ML estimates for possibly hypothetical materials:

formula  theory  remark  refractive index n at λ = 633 nm
non-crystalline aluminum silicon calcium oxynitride (Si/(Al+Si+Ca) = 0.34, Ca/(Al+Si+Ca) = 0.15, N/(N+O) = 0.17)  ML-r²SCAN with HSE06's shift  a learned potential made the glass; this method failed a lab check  1.695
non-crystalline Hf0.43B0.14C0.23N0.2 (ρ = 2.341 g/cm³)  ML-r²SCAN with HSE06's shift  a learned potential made the glass; this method failed a lab check  2.68
non-crystalline Zr0.82N0.14O0.04 (ρ = 2.383 g/cm³)  ML-r²SCAN with HSE06's shift  a learned potential made the glass; this method failed a lab check  2.540
non-crystalline Zn0.62Al0.31Hf0.07O1.23  ML-r²SCAN with HSE06's shift  a learned potential made the glass; this method failed a lab check  1.877
non-crystalline Si0.61B0.31Zn0.08O1.76  ML-r²SCAN with HSE06's shift  a learned potential made the glass; this method failed a lab check  1.479
non-crystalline Hf0.87Pb0.07Si0.06O1.93  ML-r²SCAN with HSE06's shift  a learned potential made the glass; this method failed a lab check  2.080
non-crystalline silicon sodium oxynitride (Na/(Si+Na) = 0.23, N/(N+O) = 0.24)  ML-r²SCAN with HSE06's shift  a learned potential made the glass; this method failed a lab check  1.595
amorphous Si86Ca8B6 oxynitride with 62% N  ML-r²SCAN with HSE06's shift  a learned potential made the glass; this method failed a lab check  1.837
amorphous Cr84Zr16 oxynitride with 19% N  ML-r²SCAN with HSE06's shift  a learned potential made the glass; this method failed a lab check  2.174
amorphous Si72K17P6Na5 oxide  ML-r²SCAN with HSE06's shift  a learned potential made the glass; this method failed a lab check  1.468
amorphous Zr51Ni39Ti10 oxide  ML-r²SCAN with HSE06's shift  a learned potential made the glass; this method failed a lab check  2.161
non-crystalline Sn0.75W0.16In0.09O2.12  ML-r²SCAN with HSE06's shift  a learned potential made the glass; this method failed a lab check  2.063
non-crystalline Si0.45Al0.29B0.18Na0.08O1.65  ML-r²SCAN with HSE06's shift  a learned potential made the glass; this method failed a lab check  1.498
amorphous Se58Ga33Al9 oxide  ML-r²SCAN with HSE06's shift  a learned potential made the glass; this method failed a lab check  1.807
non-crystalline In0.61Si0.28Ti0.11O1.7  ML-r²SCAN with HSE06's shift  a learned potential made the glass; this method failed a lab check  1.930
non-crystalline B0.63C0.34N0.03 (ρ = 2.383 g/cm³)  ML-r²SCAN with HSE06's shift  a learned potential made the glass; this method failed a lab check  3.14